Estimates only: a machine-learned model predicted what each named method would give, and no value below is a calculation or measurement. Some random noise has been added.

The ML-estimated r2SCAN+rVV10 data give the relaxed work of adhesion for an interface holding 8.4 atoms/nm² of B between In(101) and β-YF3-type YF3(111) (remark: this method failed a lab check: a work of adhesion's change between two substrates) as about 0.36 J/m².
In ML-estimated HSE06, the binding energy (cost of moving the two defects far apart, all species neutral) associated with one Nb atom in place of a host Ge atom in the first coordination shell of one Pt atom in place of a host Ge atom in SiGe is about 1.3 eV.
The minimum segregation energy (interface minus semiconductor interior, at the most favourable site) for Sn substituting for Si at the junction of TiIr (relaxed from COD 1523519) and Si(110) (remark: an idealized interface), according to ML-estimated r2SCAN, is about -0.35 eV.
The pairing energy (isolated neutral defects minus neutral pair, positive if bound) for SiGe (F-43m) with the Hf interstitial sitting right next to one W atom in place of a host Si atom, according to ML-estimated HSE06, is about 2.4 eV.
The relaxed separation work (lower of the values for leaving the impurity on the film or on the substrate) obtained with ML-estimated r2SCAN+rVV10 for the In(101)/TiSi-ended Mn5Si3-type Ti5Si3(0001) junction incorporating a sheet density of 6.3e14 Zr atoms per cm² (remark: this method has passed no lab check, and failed one on pairs that react) is 2.7 J/m².
Applied to substitutional Ba on the Ga site in the first coordination shell of In at a site normally held by Ga in GaAs (F-43m) (remark: all defects neutral), ML-estimated HSE06 gives the defect-pair binding energy as 0.3 eV.
The complex binding energy (sum of the two neutral formation energies minus that of the neutral pair) for a defect pair in TiO2 (I41/amd) with the Fe interstitial next to N at a site normally held by O, according to ML-estimated HSE06, is 2.8 eV.
The ML-estimated HSE06 functional places the defect-pair binding energy (all species neutral, positive for attraction) for the Pd_i defect with Bi occupying one Ge site as its nearest neighbour in Ge (Fd-3m) at about 0.4 eV.
The table lists the ML-estimated r2SCAN+rVV10 relaxed adhesion energy (work per area to split the interface, minimized over which surface keeps the impurity) for TiN(001) deposited over 12.4 atoms of F per square nanometre on Al-ended 211 MAX-type Ti2AlC(0001) (remark: this method has passed no lab check, and failed one on pairs that react) as about 1.24 J/m².
At the ML-estimated r2SCAN level, the interface segregation energy (referenced to the dopant inside the semiconductor, negative if the best interface site attracts it) for one H atom in an interstitial position at the interface that Ge(110) forms with V3Ge (remark: an idealized interface) is -2.1 eV.
This section concerns a vacant site bordered by one S and two Zn in substitutional positions in silicon, whose overall cluster binding energy (all species neutral, positive when more stable than the fully separated parts) in ML-estimated HSE06 is about 6.2 eV.
The predicted pairwise binding energy for the nearest-neighbour configuration of a single Ti interstitial and F occupying one Te site in ZnTe (remark: all defects neutral), using ML-estimated HSE06, is 1.21 eV.
We report the ML-estimated r2SCAN relaxed work of separation (cost per unit area of detaching the film, with the impurity on the more favourable face) for the Ir(001)/ReO3(110) (rhenium trioxide structure) junction incorporating 2/3 ML of H (remark: not checked against measurements) as 0.26 J/m².
The predicted interface segregation energy (referenced to the dopant inside the semiconductor, negative if the best interface site attracts it) for As occupying one Si site at the interface of Ag on Si(110) (remark: an idealized interface), using ML-estimated r2SCAN, is -0.9 eV.
When a pair of adjacent defects in Y2O3 (Ia-3) comprising Li at an interstitial site and the Sc interstitial is treated with ML-estimated HSE06, the neutral binding energy (referenced to the two isolated neutral defects, positive if pairing is favoured) is 0.32 eV.
